Machine-learning estimates, not calculations

With ML-HSE06, we obtain for substitutional Zr on the Ga site directly beside Ge substituting for Ga in hexagonal GaN a charge-neutral pair binding energy of -0.38 eV. Calculations on the Sc_Ga-Si_As complex in zinc-blende GaAs with estimated HSE06 yield a binding energy with pair and constituents neutral of 0.04 eV. With ML-predicted HSE06, we obtain for a single Ge atom replacing Hf and Mg occupying one Hf site on neighbouring sites in Hf0.5Zr0.5O2 in hafnia's polar orthorhombic form, with Hf and Zr in alternate (001) planes (remark: shallow levels aren't counted) a transition level above valence band (0/-2) of 1.38 eV. Calculations on antimony migration by the interstitial mechanism in MgO in Fm-3m (rock-salt, charge +3) with ML-predicted r2SCAN yield a migration enthalpy of 2.16 eV. With ML-estimated r2SCAN, we obtain for Te migration by the vacancy mechanism in Al2O3 in R-3c (corundum, on O's site, paired with a vacancy of O, charge 0) a hopping barrier for long-range diffusion of 4.69 eV. With ML-estimated HSE06, we obtain for substitutional titanium on the gallium sublattice next to a titanium atom occupying a gallium site in β-Ga2O3 an association energy for Ti_Ga(0) + Ti_Ga(+1) → Ti_Ga–Ti_Ga(+1) of 0.1 eV. Calculations on the Na_Al-S_N pair in wurtzite AlN with ML-HSE06 yield a binding energy (positive if they attract) (between neutral defects) of 5.19 eV. Calculations on Li on the Si sublattice in the first coordination shell of substitutional Be on the Si site in β-Si3N4 with ML-predicted HSE06 yield a binding energy for Be_Si(-2) + Li_Si(-2) → Be_Si–Li_Si(-4) of -1.45 eV. With ML-estimated HSE06, we obtain for Ta on the Ga sublattice next to Te occupying one Sb site in zinc-blende GaSb a pair binding energy at total charge +1 of 0.2 eV. Calculations on a V_Hf vacancy paired with a Be_i interstitial in monoclinic HfO2 with estimated HSE06 (remark: shallow levels aren't counted) yield an energy of the +2/+1 transition above the valence band top of 0.92 eV. With estimated HSE06, we obtain for an interstitial Be atom paired with the C_i defect at nearest-neighbour distance in cubic CdTe a binding energy (Fermi level at mid-gap) of 0.62 eV. Calculations on the Si_C-K_i complex in 4H-SiC with ML-estimated HSE06 (remark: shallow levels aren't counted) yield a +2/+1 level below the conduction band minimum of 3.13 eV. With ML-HSE06, we obtain for Se on O's site next to Si on O's site in cassiterite (SnO2) a binding energy for E_F pinned at the conduction band's bottom of 0.53 eV. With ML-predicted hybrid DFT (HSE06), we obtain for a strontium substitutional on cerium complexed with a vanadium interstitial in ceria (cerium dioxide) in Fm$\bar{3}$m an association energy (energy released on pairing) for $\mathrm{Sr_{Ce}}$′′ + $\mathrm{vanadium_{i}}^{••}$ → ($\mathrm{Sr_{Ce}}$-$\mathrm{vanadium_{i}}$)$^{×}$ of 1.07 eV. Calculations on Sn at a Zn site next to substitutional Y on the Zn sublattice in B4 ZnO with ML-HSE06 yield a complex binding energy, Sn_Zn(+1) + Y_Zn(+1) + e⁻ → Sn_Zn–Y_Zn(+1) of -0.03 eV. With ML-predicted HSE06, we obtain for a Ti_Al substitution paired with a C_i interstitial in zinc-blende AlAs in F-43m (remark: shallow levels aren't counted) a ε(-1/-2) above the valence band maximum of 2.09 eV. Calculations on one Sc atom in place of a host Mo atom as a nearest neighbour of an interstitial Be atom in molybdenite (MoS2) in P63/mmc with estimated HSE06 yield a complex binding energy, Sc_Mo(-2) + Be_i(+2) → Sc_Mo–Be_i(0) of 2.11 eV. Calculations on a complex of a single As atom replacing N and Be occupying one B site at nearest-neighbour separation in BN in F-43m with ML-estimated HSE06 (remark: shallow levels aren't counted) yield a ε(+2/+1) above the valence band maximum of 0.36 eV. Calculations on a complex of Be at a Zr site and interstitial Cl in monoclinic ZrO2 with ML-estimated HSE06 (remark: shallow levels aren't counted) yield a E(+1/0) − E_VBM of 1.34 eV. Calculations on a bismuth atom occupying a silicon site next to a Fe_i interstitial in diamond cubic Si in Fd-3m with surrogate HSE06 yield a binding energy (attraction positive) for Bi_Si(+1) + Fe_i(+1) → Bi_Si–Fe_i(+2) of -0.37 eV. With estimated HSE06, we obtain for H at an interstitial site in the first coordination shell of the Ti-on-Y substitution in bixbyite Y2O3 a charge-conserving binding energy for Ti_Y(0) + H_i(-1) → Ti_Y–H_i(-1) of 0.19 eV. Calculations on the Be_i-Fe_i pair in bulk 2H-WSe2 with estimated HSE06 yield a binding energy associated with Be_i(+1) + Fe_i(+1) → Be_i–Fe_i(+2) of 0.04 eV. With ML-HSE06, we obtain for Ge on Si's site next to Li on Si's site in alpha-quartz SiO2 in P3221 (remark: shallow levels aren't counted) a thermodynamic charge transition level (-1/-2) from the valence band of 3.71 eV. Calculations on the Zn-on-In substitution and a single In vacancy side by side in bixbyite In2O3 with ML-HSE06 (remark: shallow levels aren't counted) yield a ε(+1/0) − E_V of 1.03 eV.